Estimated by a model fitted to DFT

## P6/mmm YGa2(10-11) on Pnma Ru2Si(001)
ML-estimated r2SCAN+rVV10 results
work of separation: 3.31 J/m²

## Cmce Ga(111) on P-6m2 NbN(10-12)
ML-estimated r2SCAN+rVV10 results
work of separation: 3.32 J/m²

## SrTiO<sub>3</sub>(110) (Pm-3m)/BaSiN<sub>2</sub>(010) (Cmce) interface
ML-estimated r2SCAN+rVV10 results
work of separation: 0.6 J/m²

## LaRh(010) (Cmcm)/NbN(10-12) (P-6m2) interface
ML-estimated r2SCAN+rVV10 results
work of separation: 3.59 J/m²

## Pm-3m YPt3(100) on Pm-3m SrMg(100)
ML-estimated r2SCAN+rVV10 results
work of separation: 4.17 J/m²

## GaN(11-20) (P6<sub>3</sub>mc)/LaAlO<sub>3</sub>(110) (Pm-3m) interface
ML-estimated r2SCAN+rVV10 results
work of separation: 1.7 J/m²

## SrSn(010) (Cmcm)/Pd<sub>7</sub>Se<sub>4</sub>(010) (P2<sub>1</sub>2<sub>1</sub>2) interface
ML-estimated r2SCAN+rVV10 results
work of separation: 1.92 J/m²

## HfSi(111) with a Pt(001) overlayer
ML-estimated r2SCAN+rVV10 results
remark: this method has passed no lab check, and failed one on pairs that react
work of separation: 5.11 J/m²

## Pm-3n Mo3Ge(111) on Fd-3m Bi2Ir2O7(111)
ML-estimated r2SCAN+rVV10 results
work of separation: 3.58 J/m²

## Bi<sub>4</sub>Se<sub>3</sub>(0001) (R-3m)/FeRh(110) (Pm-3m) interface
ML-estimated r2SCAN+rVV10 results
work of separation: 1.85 J/m²

## NiGe(001) (Pnma)/GeAsSe(001) (Pnna) interface
ML-estimated r2SCAN+rVV10 results
remark: this method failed a lab check: work of separation
work of separation: 0.7 J/m²

## VTc(110) (Pm-3m)/Ni<sub>3</sub>P(110) (I-4) interface
ML-estimated r2SCAN+rVV10 results
work of separation: 4.05 J/m²

## LiCl(100) (Fm-3m)/La<sub>2</sub>O<sub>2</sub>Se(01-11) (P-3m1) interface
ML-estimated r2SCAN+rVV10 results
work of separation: 0.44 J/m²

## NiF<sub>2</sub>(101) (P4<sub>2</sub>/mnm)/CuInSe<sub>2</sub>(101) (I-42d) interface
ML-estimated r2SCAN+rVV10 results
work of separation: 0.45 J/m²

## Mn<sub>5</sub>Ge<sub>3</sub>(10-10) (P6<sub>3</sub>/mcm)/PdCu<sub>3</sub>(110) (Pm-3m) interface
ML-estimated r2SCAN+rVV10 results
work of separation: 2.88 J/m²

## Rb<sub>2</sub>S(111) (Fm-3m)/Sr<sub>3</sub>Ti<sub>2</sub>O<sub>7</sub>(001) (I4/mmm) interface
ML-estimated r2SCAN+rVV10 results
work of separation: 0.28 J/m²